Surrogate-model predictions

2H-WSe2 [P63/mmc], gallium replacing a selenium atom paired with hafnium replacing a tungsten atom
functional: estimated HSE06
neutral-state association energy: 0.75 eV

rock-salt MgO, 1NN complex of interstitial Cu with Ga on the O sublattice
functional: surrogate HSE06
fixed-charge binding energy (q = 0): 1.32 eV

bulk 2H-WS2, F_S-Ti_W pair
functional: surrogate HSE06
neutral complex dissociation energy: 1.87 eV

monoclinic hafnia, interstitial vanadium atom adjacent to an interstitial Ni atom
functional: estimated HSE
binding energy of the complex for EF at the CBM (positive if bound): 0.35 eV

beta-Si3N4 [P63/m], first-neighbour pair formed by Ti substituting for Si and La substituting for Si
functional: ML-estimated HSE06
energy released by the reaction La_Si(-1) + Ti_Si(-2) → La_Si–Ti_Si(-3): -0.7 eV

zinc-blende GaAs, I_As-C_i pair
functional: ML-estimated HSE06
binding energy of the complex formed via I_As(+2) + C_i(-1) + e⁻ → I_As–C_i(0): 1.3 eV

wurtzite gallium mononitride, complex formed by a vanadium interstitial and N-site Cl
functional: ML-estimated HSE06
binding energy (positive if they attract) (Cl_N(+2) + vanadium_i(+3) → Cl_N–vanadium_i(+5)): -2.36 eV

diamond cubic Si [Fd-3m], Pd on the Si sublattice as a nearest neighbour of the Cl interstitial
functional: ML-HSE06
complex binding energy with E_F at the valence band's top: 0.57 eV

zinc-blende GaP [F-43m], Si at a site normally held by Ga immediately neighbouring substitutional Ti on the Ga site
functional: ML-estimated HSE06
binding energy when E_F lies at mid-gap: 0.06 eV

orthorhombic Si2N2O, extra H atom between lattice sites and a single Sr atom replacing Si on neighbouring sites
functional: ML-estimated HSE06
binding energy of the pair in charge state -1: 3.07 eV

zinc-blende InP [F-43m], Al_In-H_i pair
functional: surrogate HSE06
binding energy (positive if they attract) (between neutral defects): 0.15 eV

3C-SiC, Te substitutional on C complexed with a vanadium substitutional on Si
functional: ML-predicted HSE06
E_b (energy cost of separating the pair) for neutral defects: 2.21 eV

monoclinic Ga2O3, molybdenum dopant on a gallium site complexed with an interstitial vanadium atom
functional: ML-estimated HSE06 hybrid DFT
Eb (positive if bound) for neutral defects: 0.7 eV

α-Al2O3, V_Al vacancy beside a Sn_Al substitution
functional: ML-estimated HSE06
binding energy (positive if they attract) (between neutral defects): 5.61 eV

CuAu-type InGaAs2, complex of C substituting for Ga and substitutional Sn on the In sublattice, an ordered alloy
functional: estimated HSE06
binding energy (positive if they attract) (between neutral defects): -0.25 eV

monoclinic ZrO2, P on the Zr sublattice next to Ag substituting for Zr
functional: ML-HSE06
neutral-state association energy: 4.48 eV

α-quartz SiO2, V_Si-H_i pair
functional: ML-predicted HSE06
charge-conserving binding energy for v_Si(-3) + H_i(+1) → v_Si–H_i(-2): 5.19 eV

alpha-quartz GeO2 [P3121], single Nb atom replacing Ge paired with a vacancy on the O sublattice at nearest-neighbour distance
functional: ML-predicted HSE06
binding energy (positive if they attract) (Nb_Ge(+1) + v_O(+2) → Nb_Ge–v_O(+3)): -0.69 eV

rutile SnO2, nearest-neighbor pair of interstitial N and N replacing an O atom
functional: ML-HSE06
binding energy of the +2 complex: 1.82 eV

cuprite Cu2O, Y on the Cu site beside Sb in place of one Cu atom
functional: ML-estimated HSE06
association energy for Sb_Cu(0) + Y_Cu(+1) → Sb_Cu–Y_Cu(+1): 0.39 eV

cubic BAs [F-43m], Cu atom occupying a B site paired with Re substituting for B
functional: surrogate HSE06
binding energy with pair and constituents neutral: 1.99 eV

cubic Y2O3, complex of Sc replacing an Y atom and Zr replacing an Y atom
functional: estimated HSE06
binding energy of the -1 complex: 0.15 eV

wurtzite AlN [P63mc], Br at a site normally held by N and an interstitial H atom side by side
functional: ML-predicted HSE06
binding energy with the Fermi level at mid-gap: 0.88 eV

2H-MoS2, Se on S's site next to interstitial Cr
functional: surrogate HSE06
charge-conserving binding energy for Se_S(0) + Cr_i(+1) → Se_S–Cr_i(+1): -0.02 eV

bixbyite In2O3, Sn occupying one In site and an interstitial Cr atom side by side
functional: ML-estimated HSE06
charge-conserving binding energy for Sn_In(+1) + Cr_i(+2) → Sn_In–Cr_i(+3): -0.69 eV

hexagonal La2O3, nearest-neighbor pair of a titanium atom occupying a lanthanum site and substitutional carbon on the oxygen sublattice
functional: surrogate HSE06
defect-pair binding energy for C_O(+2) + Ti_La(+1) → C_O–Ti_La(+3): 1.42 eV

fluorite CaF2, Si on the Ca sublattice next to a single Na atom replacing Ca
functional: ML-HSE06
neutral-state association energy: 5.22 eV

zinc-blende SiGe [F-43m], substitutional B on the Ge site adjacent to Be occupying one Ge site, an ordered alloy
functional: ML-estimated HSE06
complex binding energy, B_Ge(-1) + Be_Ge(-2) → B_Ge–Be_Ge(-3): -0.7 eV

anatase (TiO2), F substituting for O and a single Cl interstitial on neighbouring sites
functional: ML-estimated HSE06
binding energy for E_F pinned at the host's own trapped hole's level: 0.02 eV

wurtzite ZnO, nearest-neighbour configuration of one B atom in place of a host Zn atom and the Sc_Zn substitutional defect
functional: surrogate HSE06
binding energy (positive if they attract) (B_Zn(+1) + Sc_Zn(+1) → B_Zn–Sc_Zn(+2)): -0.31 eV

diamond, Mg on C's site next to Pd on C's site
functional: ML-estimated HSE06
fixed-charge binding energy for Mg_C(-2) + Pd_C(0) → Mg_C–Pd_C(-2): 3.17 eV